# Machine-learning estimates for real and hypothetical materials (not first-principles results)

## lutetium orthovanadate (LuVO4) in I41/amd, #141, N-on-O substitution
ML-HSE06 results
remark: further charges may be stable
(+/0) donor level above the valence band: 1.5 eV

## Cu3In2Ga2 in P-1
ML-r2SCAN results
shear modulus: 30 GPa